At the ML-r²SCAN level, IrIn<sub>3</sub>Sr (space group P2<sub>1</sub>/m) shows a hydrostatic bulk modulus of 61 GPa.

According to ML-r2SCAN+rVV10 with HSE06 band edges, a film of SrF<sub>2</sub>(110) [Fm-3m] on CaS(100) [Fm-3m], lattice match 2 has a conduction offset (film less substrate) of 0.93 eV.

At the ML-r2SCAN+rVV10 level, CuYO<sub>3</sub> (space group R-3c) shows a density of 6.25 g/cm³.

At the ML-r²SCAN level, Ba3MnZn4Ga9Pd (space group Immm) shows an interband ε2 (0.75 eV) of 53.